Approximate values from a learned model for known or invented materials (not calculations):

Within ML-r2SCAN+rVV10, Os2ThP2 (P4/nmm, No. 129) is found to have a G of 104 GPa.
Within ML-r²SCAN, Bi6Re2Cu6Ta6Y3 (I222, No. 23) is found to have a G of 49 GPa.
Mn2AgS4 (P2/m, No. 10) was studied in ML-GGA-PBEsol, where its G equals 27 GPa.
Within ML-LDA, Hf14Ti10AsC23 (F-43m) is found to have a G of 178 GPa.
Within ML-r²SCAN, GaSc23Y6 (Fm-3m, No. 225) is found to have a G of 27 GPa.
Within ML-r2SCAN+rVV10, C22H42 (P-1, No. 2) is found to have a G of 6 GPa.
Mn6Ga20Cu15Ni4 (P1) was studied in ML-GGA-PBEsol, where its G equals 57 GPa.
Co3LaTeAs2O13 (Pm, No. 6) was studied in ML-r2SCAN+U, where its G equals 48 GPa.
K5Fe5Mo3W2O25 (P1) was studied in ML-r2SCAN+rVV10, where its G equals 19 GPa.
Pt2IrSc (P4/mmm, No. 123) was studied in ML-r²SCAN, where its G equals 124 GPa.
Ac3CrO6 (R-3) was studied in ML-r²SCAN, where its G equals 41 GPa.
GaFe5Zn5GeO16 (P1, No. 1) was studied in ML-r²SCAN, where its G equals 60 GPa.
CrGaGeO5 (Pnma, No. 62) was studied in ML-r²SCAN, where its G equals 67 GPa.
FeLiGeO4 (P-1, No. 2) was studied in ML-r2SCAN+U, where its G equals 39 GPa.
Within ML-r²SCAN, Pt2Rh4Ti2B (I4/mmm, No. 139) is found to have a G of 106 GPa.
Within ML-r2SCAN+rVV10, Dy2Ca2SrTe3S4 (Immm, No. 71) is found to have a G of 24 GPa.
CuTl3Se21S7 (P-1, No. 2) was studied in ML-r²SCAN, where its G equals 6 GPa.
Sm12Hf2B2Os2O31 (P42/mcm, No. 132) was studied in ML-r2SCAN+U, where its G equals 65 GPa.
RhNbHf2 (Cmcm, No. 63) was studied in ML-r²SCAN, where its G equals 50 GPa.
Ni2AlMn3La (P63/m, No. 176) was studied in ML-r²SCAN, where its G equals 43 GPa.
Within ML-r2SCAN+rVV10, C7H16N2O9 (P21212) is found to have a G of 11 GPa.
Dy2H4S (R-3m, No. 166) was studied in ML-r2SCAN+rVV10, where its G equals 67 GPa.
Within ML-r²SCAN, HfSc2MgSe6 (R3, No. 146) is found to have a G of 32 GPa.
Within ML-r²SCAN, In2Ti2Nb2N3 (P-3m1) is found to have a G of 92 GPa.